Task: estimate the ML model of a dielectric-dependent hybrid with spin–orbit coupling result for the SrZrO₃/NaSb₀.₅Ta₀.₅O₃ heterojunction, coherently strained to (001)-oriented PbZr₀.₂₅Ti₀.₇₅O₃ (remark: this method failed a lab check).
Answer: electron barrier from the first layer into the second -1.10 eV

Task: estimate the ML model of a dielectric-dependent hybrid with spin–orbit coupling result for β-Al0.75In0.5Ga0.75O3/β-Al0.25In0.5Ga1.25O3 on β-In0.25Ga1.75O3(010) (remark: this method failed a lab check).
Answer: electron barrier from the first layer into the second -0.26 eV

Q: What does an ML model of a dielectric-dependent hybrid with spin–orbit coupling give for the KTaO₃/Pb₀.₅Ca₀.₅SnO₃ heterojunction, coherently strained to (001)-oriented NdScO₃ (remark: this method failed a lab check)?
A: The electron barrier from the first layer into the second is 0.33 eV.

Task: estimate the ML model of a dielectric-dependent hybrid with spin–orbit coupling result for NaTa0.25Sb0.75O3/AgTa0.25Sb0.75O3 on NaTa0.5Sb0.5O3(001) (remark: this method failed a lab check).
Answer: electron barrier from the first layer into the second -1.08 eV

Task: estimate the ML model of a dielectric-dependent hybrid with spin–orbit coupling result for the BaZrO₃/BiYO₃ heterojunction, coherently strained to (001)-oriented LaScO₃ (remark: this method failed a lab check).
Answer: electron barrier from the first layer into the second -0.22 eV

Task: estimate the ML model of a dielectric-dependent hybrid with spin–orbit coupling result for the β-Al₁.₂₅In₀.₂₅Ga₀.₅O₃/β-Ga₁.₇₅Al₀.₂₅O₃ heterojunction, coherently strained to (001)-oriented β-Ga₂O₃ (remark: this method failed a lab check).
Answer: electron barrier from the first layer into the second -0.46 eV

Q: What does an ML model of a dielectric-dependent hybrid with spin–orbit coupling give for the Sr₀.₅Pb₀.₅Ti₀.₂₅Ge₀.₇₅O₃/SrSn₀.₅Zr₀.₅O₃ heterojunction, coherently strained to (001)-oriented BaHf₀.₂₅Ti₀.₇₅O₃ (remark: this method failed a lab check)?
A: The electron barrier from the first layer into the second is 2.50 eV.

Q: What does an ML model of a dielectric-dependent hybrid with spin–orbit coupling give for the β-Al₁.₂₅In₀.₅Ga₀.₂₅O₃/β-Ga₀.₅Al₁.₅O₃ heterojunction, coherently strained to (010)-oriented β-Al₀.₇₅Ga₁.₂₅O₃ (remark: this method failed a lab check)?
A: The electron barrier from the first layer into the second is 1.22 eV.

Q: What does an ML model of a dielectric-dependent hybrid with spin–orbit coupling give for β-AlIn0.25Ga0.75O3/β-AlGaO3 on β-Al0.75Ga1.25O3(010) (remark: this method failed a lab check)?
A: The electron barrier from the first layer into the second is 0.54 eV.

Task: estimate the ML model of a dielectric-dependent hybrid with spin–orbit coupling result for the Ca₀.₅Sr₀.₅SnO₃/LaY₀.₅Al₀.₅O₃ heterojunction, coherently strained to (001)-oriented SrZr₀.₇₅Ge₀.₂₅O₃ (remark: this method failed a lab check).
Answer: electron barrier from the first layer into the second 2.87 eV

Q: What does an ML model of a dielectric-dependent hybrid with spin–orbit coupling give for Sr0.5Pb0.5SnO3/LaScO3 on Ca0.5Pb0.5Zr0.5Hf0.5O3(001) (remark: this method failed a lab check)?
A: The electron barrier from the first layer into the second is 2.43 eV.

Q: What does an ML model of a dielectric-dependent hybrid with spin–orbit coupling give for the β-Al₀.₂₅In₀.₂₅Ga₁.₅O₃/β-Ga₁.₂₅Al₀.₇₅O₃ heterojunction, coherently strained to (010)-oriented β-Al₀.₂₅In₀.₂₅Ga₁.₅O₃ (remark: this method failed a lab check)?
A: The electron barrier from the first layer into the second is 0.73 eV.